A fitted model's guesses for known or invented materials (not first-principles results)

cubic Na₂Se(111) grown on tetragonal MgF₂(101) / ML-r²SCAN+rVV10 / shortest distance across: 2.26 Å
Ta₈W₈Nd₃Sr₁₃O₄₈ (F4̄3m), neutral O vacancy / ML-r²SCAN+U (remark: 4f moments left out) / change of the net moment by a vacancy: 0.006 μB
Si9Ge4Mo3 (P3121) / ML-DFT (r2SCAN) / highest plasma frequency: 1.52 eV
Pt₄ScBa₂Si₃ (P2/c) / ML-DFT (r2SCAN) / reflectance (450 nm): 40.0 %
BiCs₂AtBr₆ (Fm3̄m) / ML-HSEsol / estimated least direct gap: 2.18 eV
VSr₂N₃ (C2/c) / ML-DFT (r2SCAN) / highest longitudinal phonon frequency at gamma: 952 cm-1
Pt₁₅Pd₂SnGa₃ (R3m) / ML-DFT (r2SCAN) / mean sound speed: 2.11 km/s
CdMg₂K₃F₉ (P1̄) / ML-DFT (r2SCAN) / hole mass (along c): 8.3 m_e